According to ML-DFT-r2SCAN, LiAg2VO4 in I-4, tetragonal has an estimated bandgap of 1.75 eV. At the ML-DFT-r2SCAN level, Sr6Li2AgAuO12 in P212121 shows an estimated bandgap of 1.33 eV. According to ML-DFT-r2SCAN, Ag2Au2Zn in C2/m, monoclinic has an estimated bandgap of 0.00 eV. According to ML-r2SCAN+U, Li2CaW2O8 in P-1 has an estimated bandgap of 4.39 eV.